Calculated results with some random noise added

crystal	case	theory	remark	result
alpha-Al2O3	complex of Zn occupying one Al site and C occupying one Al site at nearest-neighbour separation	approximate HSE06	C_Al–Zn_Al(-6) has rearranged away from the named sites; the host may rearrange around C_Al–Zn_Al(-6); C_Al–Zn_Al(-6) may not be converged; the host may rearrange around C_Al(-3)	binding energy with the Fermi level at the conduction band's bottom 2.42 eV
zircon-type HfSiO4	Al substituting for Si paired with substitutional Ti on the Hf sublattice	approximate HSE06	-	binding energy for E_F pinned at the valence band's top 0.49 eV
monoclinic HfO2	Sn_Hf-Cu_i complex	approximate HSE06	-	binding energy (attraction positive) for Sn_Hf(0) + Cu_i(+1) → Sn_Hf–Cu_i(+1) 0.42 eV
Hf0.5Zr0.5O2 in hafnia's polar orthorhombic form, with Hf and Zr in alternate (001) planes	complex of Ta occupying one Hf site and the Al_Zr substitutional defect at nearest-neighbour separation	approximate HSE06	the host may rearrange around Al_Zr–Ta_Hf(+2); the host may rearrange around Al_Zr(+1)	binding energy (positive if they attract) (Al_Zr(+1) + Ta_Hf(+1) → Al_Zr–Ta_Hf(+2)) 0.27 eV
4H-SiC	P_Si substitutional defect paired with one O atom in an interstitial position at nearest-neighbour distance	approximate HSE06	-	binding energy associated with P_Si(+1) + O_i(0) → P_Si–O_i(+1) 0.36 eV
alpha-quartz SiO2	C atom occupying a Si site next to a Na_i interstitial	approximate HSE06	C_Si–Na_i can rearrange into a lower defect	binding energy (positive if they attract) (C_Si(+1) + Na_i(+1) → C_Si–Na_i(+2)) -0.56 eV
bixbyite In2O3	first-neighbour pair formed by the Zr-on-In substitution and the O vacancy	approximate HSE06	-	binding energy of the neutral pair -0.29 eV
diamond	As on C's site next to As on C's site	approximate HSE06	-	binding energy with the Fermi level at the valence band's top -2.97 eV